Calculated results with some random noise added

Compound  Symmetry  Case  Functional  Remark  Migration barrier in the (0 0 1) plane [eV]
molybdenum(IV) sulfide (MoS$_2$)  No. 194  Ge$_{\mathrm{i}}$ diffusion, bulk 2H, doubly positive  approximate DFT (r2SCAN)  r2SCAN's barrier changed by -0.16 eV from the smaller supercell to the larger, so it may not be converged in the cell's size  1.33